Machine-learning estimates, not calculations

estimated HSE06 gives a vacancy of O next to interstitial K in baddeleyite-type HfO2 (remark: shallow levels aren't counted) a transition level below conduction band (+1/0) of 0.87 eV.
surrogate HSE06 gives Al substituting for Ca paired with Be substituting for Ca in fluorite CaF2 (remark: shallow levels aren't counted) a transition level below conduction band (+2/+1) of 8.4 eV.
ML-HSE06 predicts that one Si atom in place of a host Mo atom in the first coordination shell of the Re-on-Mo substitution in molybdenite (MoS2) (P63/mmc) (remark: shallow levels aren't counted) has a charge transition level (0/-1) below the conduction band minimum of 1.1 eV.
surrogate HSE06 gives a complex of As in place of one N atom and Mo substituting for Si in sinoite (Si2N2O) (remark: shallow levels aren't counted) a depth of the -1/-2 level below the CBM of 0.76 eV.
ML-estimated HSE06 predicts that an Al_Mg substitution next to beryllium in place of one magnesium atom in rock-salt MgO (remark: shallow levels aren't counted) has a charge transition level (+2/+1) below the conduction band minimum of 6.46 eV.
estimated HSE06 gives the Li_Si-N_i pair in zircon, ZrSiO4 (remark: shallow levels aren't counted) a charge transition level (-2/-3) below the conduction band minimum of 2.06 eV.